However they are worded, all statements below give machine-learned estimates of the named method's results, not calculations or measurements. Some random noise has been added.

Entry for Tl(0001) in contact with TaC(001) (rock salt structure) across an interface containing O at 7.1 atoms per nm² (remark: not checked against measurements): ML-estimated r2SCAN relaxed separation energy per unit area = 1.4 J/m².
We report the ML-estimated r2SCAN+rVV10 relaxed film-substrate work of separation for NiAl(110) in contact with N-ended Ta2N(-12-11) (ε-Fe2N structure) across an interface containing 9.8 P atoms per square nanometre (remark: this method has passed no lab check, and failed one on pairs that react) as about 1.83 J/m2.
For the Pd(001)-on-rutile-type SnO2(110) interface carrying Ti at a dose of 9.3e14 cm^-2 (remark: not checked against measurements), the ML-estimated r2SCAN separation energy per unit area (after relaxation, impurity kept on the side that minimizes the energy) is about 2.57 J/m².
With the ML-estimated r2SCAN+rVV10 functional, the relaxed separation work (lower of the values for leaving the impurity on the film or on the substrate) for the Sr(001)/Ti-ended TiB2(0001) (aluminium diboride structure) boundary decorated with N at a dose of 5.4e14 cm^-2 (remark: this method has passed no lab check, and failed one on pairs that react) works out to about 2.0 J/m².
ML-estimated r2SCAN work of separation (relaxed, with the impurity staying on whichever surface gives the lower energy) for the Rh(001)/Ga2O3(100) (β-gallia structure) interface after the addition of 5.7 atoms/nm² of Ti (remark: not checked against measurements): about 2.07 J/m2.
Checked the ML-estimated r2SCAN+rVV10 relaxed work of separation for Bi(0001) on wurtzite-type GaN(10-10) with an amount of H equivalent to 1.57 ML between them (remark: this method failed its lab check) and got 0.21 J/m2.
When Bi(0001) on MgB-ended aluminium diboride-type MgB2(10-14) with C at 11.7 atoms per nm² trapped beneath the film (remark: not checked against measurements) is treated with ML-estimated r2SCAN, the relaxed work of separation (cost per unit area of detaching the film, with the impurity on the more favourable face) is 0.2 J/m².
With ML-estimated r2SCAN+rVV10, the work of separation (relaxed, with the impurity staying on whichever surface gives the lower energy) for Ag(111)/ZrN(001) (rock salt structure) with H at 1/2 monolayer coverage between film and substrate (remark: this method has passed no lab check, and failed one on pairs that react) is about 1.6 J/m2.
